| compound | method | remark | result |
|---|---|---|---|
| BiScO3/CaZrO3 heterostructure, coherently strained to (001)-oriented BiScO3 | an ML model of a dielectric-dependent hybrid+SOC | this method failed a lab check | band offset VBM(BiScO3) − VBM(CaZrO3) 1.23 eV |
| La0.5Bi0.5InO3/PbHfO3 heterostructure, coherently strained to (001)-oriented KTa0.25Nb0.75O3 | an ML model of a dielectric-dependent hybrid+SOC | this method failed a lab check | band offset VBM(La0.5Bi0.5InO3) − VBM(PbHfO3) 0.05 eV |
| Sr0.5Pb0.5Zr0.75Ti0.25O3/KNbO3 heterostructure, coherently strained to (001)-oriented BaSnO3 | an ML model of a dielectric-dependent hybrid+SOC | this method failed a lab check | band offset VBM(Sr0.5Pb0.5Zr0.75Ti0.25O3) − VBM(KNbO3) 0.53 eV |
| K0.5Na0.5Ta0.75Sb0.25O3/BiGa0.5In0.5O3 heterostructure, coherently strained to (001)-oriented NdGaO3 | an ML model of a dielectric-dependent hybrid+SOC | this method failed a lab check | band offset VBM(K0.5Na0.5Ta0.75Sb0.25O3) − VBM(BiGa0.5In0.5O3) -1.42 eV |
| PbTiO3/AgNbO3 on BiAl0.25Sc0.75O3(001) | an ML model of a dielectric-dependent hybrid+SOC | this method failed a lab check | band offset VBM(PbTiO3) − VBM(AgNbO3) 0.25 eV |
| Sr0.5Pb0.5SnO3/KTa0.5Nb0.5O3 heterostructure, coherently strained to (001)-oriented Ba0.5Ca0.5HfO3 | an ML model of a dielectric-dependent hybrid+SOC | this method failed a lab check | band offset VBM(Sr0.5Pb0.5SnO3) − VBM(KTa0.5Nb0.5O3) 0.22 eV |
| SrZr0.25Ge0.75O3/PbTiO3 on CaZr0.5Ge0.5O3(001) | an ML model of a dielectric-dependent hybrid+SOC | this method failed a lab check | band offset VBM(SrZr0.25Ge0.75O3) − VBM(PbTiO3) -1.47 eV |
| β-Al1.25Ga0.75O3/β-Al0.75In0.25GaO3 heterostructure, coherently strained to (−201)-oriented β-Ga2O3 | an ML model of a dielectric-dependent hybrid+SOC | this method failed a lab check | band offset VBM(β-Al1.25Ga0.75O3) − VBM(β-Al0.75In0.25GaO3) -0.33 eV |